Estimates for ideal, clean interfaces

Fm-3m PtSn$_{2}$ (111) on top of Cmc2$_{1}$ Ca$_{3}$Ti$_{2}$O$_{7}$ (100) by surrogate r2SCAN+rVV10 (remark: this method failed a lab check: work of separation) -> work of separation per unit area 0.83 J m-2
Pm-3m LaPb$_{3}$ (100) on top of P2$_{1}$/c MoO$_{2}$ (010) by surrogate r2SCAN+rVV10 -> work of separation per unit area 1.7 J m-2
P6$_{3}$/mmc Ti$_{2}$AlC (0001) on top of Pnma GdGaO$_{3}$ (100) by surrogate r2SCAN+rVV10 (remark: this method failed a lab check: work of separation) -> work of separation per unit area 3.38 J m-2
P-6m2 GaSe (0001) on top of I4$_{1}$/a CaZnF$_{4}$ (112) by surrogate r2SCAN+rVV10 -> work of separation per unit area 0.33 J m-2
F-43m TmNiSb (100) on top of I4/mmm Sr$_{2}$TiO$_{4}$ (001) by surrogate r2SCAN+rVV10 -> work of separation per unit area 1.16 J m-2
Pbam Ru$_{5}$Si$_{3}$ (010) on top of I4$_{1}$/amd Mg$_{2}$NF (101) by surrogate r2SCAN+rVV10 (remark: this method failed a lab check: work of separation) -> work of separation per unit area 1.39 J m-2
Pm-3m AuZn (100) on top of Pm-3m TbHg (111) by surrogate r2SCAN+rVV10 -> work of separation per unit area 2.64 J m-2
Fm-3m Rh$_{2}$P (100) on top of Fm-3m TaC (100) by surrogate r2SCAN+rVV10 -> work of separation per unit area 3.76 J m-2
R-3c Al$_{2}$O$_{3}$ (0001) on top of F-43m CuBr (100) by surrogate r2SCAN+rVV10 -> work of separation per unit area 0.62 J m-2
P6$_{3}$/mmc Tm (10-10) on top of Im-3m W (110) by surrogate r2SCAN+rVV10 -> work of separation per unit area 3.54 J m-2
Pnma Sb$_{2}$S$_{3}$ (101) on top of I4$_{1}$/a SrWO$_{4}$ (001) by surrogate r2SCAN+rVV10 -> work of separation per unit area 0.27 J m-2
I4$_{1}$md TaP (101) on top of R-3m Ti$_{5}$Al$_{2}$C$_{3}$ (0001) by surrogate r2SCAN+rVV10 -> work of separation per unit area 4.27 J m-2
Pm-3m ScPt$_{3}$ (100) on top of Pnma FeB (210) by surrogate r2SCAN+rVV10 -> work of separation per unit area 4.1 J m-2
P63/mmc BN(0001) on F-43m CdTe(100) by surrogate r2SCAN+rVV10 -> work of separation per unit area 0.26 J m-2
Pnma PtSi (101) on top of Ibam Ba$_{2}$ZnSb$_{2}$ (011) by surrogate r2SCAN+rVV10 (remark: this method failed a lab check: work of separation) -> work of separation per unit area 1.8 J m-2
Ccce AuSn$_{4}$ (110) on top of Pm-3m BaZrO$_{3}$ (100) by surrogate r2SCAN+rVV10 (remark: this method failed a lab check: work of separation) -> work of separation per unit area 0.71 J m-2